Surrogate-model predictions

Calculations on PtCoO2(0001) (R-3m) on Pd3Sn(110) (Pm-3m) with surrogate r2SCAN+rVV10 yield an ideal work of separation of 4.1 J/m².